Estimated by a model fitted to DFT

## P6/mmm YB2(10-11) on P213 RhSi(110)
ML-r2SCAN+rVV10 results
work of separation: 2.98 J/m²

## Rh(001)/orthorhombic perovskite-structured NaTaO3(010) stack
ML-r2SCAN+rVV10 results
remark: this method failed a lab check: a work of adhesion's change between two substrates
work of separation: 0.89 J/m²